Machine-learning estimates for materials that may not exist (not first-principles results):

interface of Al$_{0.4375}$Ga$_{0.5625}$As$_{0.5}$P$_{0.5}$ with In$_{0.6875}$Ga$_{0.3125}$As$_{0.5625}$P$_{0.4375}$ grown on In$_{0.25}$Al$_{0.75}$P(110); ML-HSE06 with spin–orbit coupling (remark: this method failed a lab check); barrier height for electrons going from Al$_{0.4375}$Ga$_{0.5625}$As$_{0.5}$P$_{0.5}$ to In$_{0.6875}$Ga$_{0.3125}$As$_{0.5625}$P$_{0.4375}$ -0.5 eV
interface of AlAs with Al$_{0.625}$Ga$_{0.375}$As$_{0.625}$P$_{0.375}$ grown on GaAs$_{0.1875}$P$_{0.8125}$(001); ML-HSE06 with spin–orbit coupling (remark: this method failed a lab check); barrier height for electrons going from AlAs to Al$_{0.625}$Ga$_{0.375}$As$_{0.625}$P$_{0.375}$ 0.2 eV
interface of InAlAs (87.5% In) with InAlSb (81.25% In) grown on InP$_{0.75}$Sb$_{0.25}$(001); ML-HSE06 with spin–orbit coupling (remark: this method failed a lab check); barrier height for electrons going from In$_{0.875}$Al$_{0.125}$As to In$_{0.8125}$Al$_{0.1875}$Sb 0.8 eV
interface of GaAsSb (6.25% Sb) with GaAsP (68.75% P) grown on Ge(110); ML-HSE06 with spin–orbit coupling (remark: this method failed a lab check); barrier height for electrons going from GaAs$_{0.9375}$Sb$_{0.0625}$ to GaAs$_{0.3125}$P$_{0.6875}$ 0.2 eV